# Neural-network predictions for real and hypothetical materials

an ML model of a dielectric-dependent hybrid with spin–orbit coupling gives the interface of Sr0.5Pb0.5HfO3 with Y0.5Bi0.5Al0.25Sc0.75O3 on Ba0.5Pb0.5TiO3(001) (remark: this method failed a lab check) a ΔEv (Sr0.5Pb0.5HfO3 relative to Y0.5Bi0.5Al0.25Sc0.75O3) of -0.15 eV.
an ML model of a dielectric-dependent hybrid with spin–orbit coupling predicts that the interface of SrSnO3 with LaScO3 on GdScO3(001) (remark: this method failed a lab check) has a ΔEv (SrSnO3 relative to LaScO3) of -0.79 eV.
an ML model of a dielectric-dependent hybrid with spin–orbit coupling predicts that BaSnO3/La0.5Y0.5ScO3 on La0.5Y0.5Al0.5Lu0.5O3(001) (remark: this method failed a lab check) has a ΔEv (BaSnO3 relative to La0.5Y0.5ScO3) of -0.76 eV.
an ML model of a dielectric-dependent hybrid with spin–orbit coupling gives the interface of NaNb0.75Sb0.25O3 with AgSbO3 on CaSnO3(001) (remark: this method failed a lab check) a ΔEv (NaNb0.75Sb0.25O3 relative to AgSbO3) of -0.93 eV.